Estimated by a model fitted to DFT

{"compound": "ZnO", "system": "Mn in interstitial configuration in charge state 0, wurtzite", "method": "ML-HSE06", "energy barrier for diffusion (excluding formation) [eV]": 0.58}
{"compound": "HfZrO4", "space_group": "Pc", "system": "1NN complex of In occupying one Zr site with Ag on the Hf sublattice, an ordered alloy", "method": "ML-predicted HSE06", "binding energy with the Fermi level at the conduction band's bottom [eV]": -0.28}
{"compound": "CaF2", "space_group": "Fm-3m", "system": "In on Ca's site next to interstitial O", "method": "estimated HSE06", "remark": "shallow levels aren't counted", "0/-1 level relative to the VBM [eV]": 4.18}
{"compound": "diamond", "system": "interstitial Si atom, q = +2", "method": "estimated HSE06", "migration barrier [eV]": 2.56}
{"compound": "LiTaO3", "system": "La_int carrying total charge +3, rhombohedral", "method": "estimated r2SCAN", "hopping barrier for long-range diffusion [eV]": 2.84}
{"compound": "4H-SiC", "system": "Pt in place of one C atom beside Fe in place of one Si atom", "method": "ML-estimated HSE06", "remark": "shallow levels aren't counted", "transition level above valence band (+3/+2) [eV]": 0.02}
{"compound": "HfO2", "system": "mobile interstitial Cr with charge 0, monoclinic", "method": "ML-estimated r2SCAN", "long-range migration barrier [eV]": 2.54}
{"compound": "bixbyite In2O3", "system": "1NN complex of the Hf_In substitutional defect with As substituting for O", "method": "surrogate HSE06", "remark": "shallow levels aren't counted", "ε(+6/+4) above the valence band maximum [eV]": 0.96}